Compound, Space group, Method, Result
BaHf2O12Sr3Zr2, Pnma, ML-r2SCAN+D4, modulus of rigidity (G) 98 GPa
BaNi(CO3)2, P31m, ML-r2SCAN+U, CBM effective mass 6.9 m₀